Machine-learning estimates, not calculations

When a barium atom occupying a hafnium lattice site next to an yttrium atom occupying a hafnium lattice site in ferroelectric orthorhombic HfO₂ is calculated with ML-DFT-HSE06 (remark: shallow levels aren't counted), the transition level ε(1+/0) measured from the VBM is 0.61 eV.